Estimated by a model fitted to DFT

Calculations on AlB2-type YSi2(11-20) grown on tetragonal TiAlN2(001) [rock salt (100)] with ML-predicted r²SCAN+rVV10 yield a separation work of 1.6 J m-2.
Calculations on orthorhombic YSi(111) grown on monoclinic ZnV2O6(10-1) with ML-predicted r²SCAN+rVV10 (remark: this method failed a lab check: work of separation) yield a separation work of 2 J m-2.
With ML-predicted r²SCAN+rVV10, we obtain for orthorhombic YSi(001) grown on cubic LiBr(100) (remark: this method failed a lab check: work of separation) a separation work of 0.5 J m-2.
With ML-predicted r²SCAN+rVV10, we obtain for D8m V5Si3(101) grown on hexagonal Na3Sb(0001) (remark: this method failed a lab check: work of separation) a separation work of 1.2 J m-2.